Crystal, Symmetry, Case, Method, Remark, Result
C15H14INO, P2_1, -, ML-r2SCAN+rVV10, -, mean electron mass 6 m_e
Sc9Nb4Sn9Ge2, C2, -, ML-r2SCAN+rVV10, -, estimated band gap 0.0 eV
La2MgSiO6, P2_1/c, oxygen monovacancy (V_O), ML-HSE06, further charges may be stable, transition level above valence band (+1/0) 4.1 eV
TaGe2/ZnO (000-1) interface, -, -, ML-r2SCAN with HSE06 band edges, this method failed a lab check, electron barrier 0.3 eV
KSmSe2, R-3m, "K vacancy, in the growth that favours it most", ML-r2SCAN+rVV10 with HSE06 band edges, further charges may be stable, formation energy with Fermi level in mid gap 0.2 eV
YGaTe3, Ama2, yttrium monovacancy (V_Y), ML-r2SCAN+rVV10 with HSE06 band edges, further charges may be stable, transition level above valence band (0/-1) 0.3 eV
TiIr3/InGaAs2 (001) interface, -, -, ML-r2SCAN with HSE06 band edges, this method failed a lab check, electron barrier 0.0 eV
Cu (111) on a Si-terminated Mo3Si (110) (A15 structure) substrate, -, -, ML-r2SCAN+rVV10, this method failed a lab check, work of separation 3.2 J/m²
Zn2HIO6, P1, -, ML-r2SCAN, -, hole mass 3 m_e
CdNiGeO4, Cmcm, -, ML-HSE06, -, estimated band gap 2.8 eV
Ti2Sn3, P63/mmc, "neutral Ti vacancy, Ti-rich", ML-r2SCAN, -, defect formation energy 1.3 eV
amorphous Ag21As8Se71, -, -, ML-r2SCAN+rVV10, a learned potential made the glass, formation energy 0.0 eV/atom